Estimates, from a fitted model

For each compound: ML-estimated band gap E_g [eV]; ML-estimated formation enthalpy [eV/atom]; ML-estimated static dielectric constant
BaCu₃Ge₄O₁₂: 2.65, -1.8, 10.3
LaH₆C₅O₇: 5.14, -1.1, 5.4
Nb₂Tl₃CuS₁₂: 1.23, -0.56, 16.1
YV₄Se₈: 0.22, -1.1, 18.4
BaLi2SnSe2S2: 2.60, -1.4, 10.3
Lu₀.₆₄Y₀.₃₆VO₄: 3.65, -3.2, 10.8
Y₃Si₄.₉₄Ti₀.₀₆N₉O: 3.92, -1.7, 13.9
Ag₂ZnSn₀.₇Si₀.₃S₄: 2.24, -0.52, 8.9
KLuSe2: 3.28, -1.9, 10.7
ScAsS₄: 2.20, -0.9, 10.5
Sc₄GaTa₀.₀₆Sb₀.₉₄O₉: 4.21, -3.2, 17.7
Fe₀.₆Co₀.₄O₂: 0.92, -1.3, 17.1
Al₀.₈₈La₀.₁₂N: 4.62, -1.6, 13.4
Bi2Te1.49S1.51: 0.23, -0.24, 92
CaZnC3O8: 5.97, -1.9, 7.8
LiSnP: 0.90, -0.44, 16.5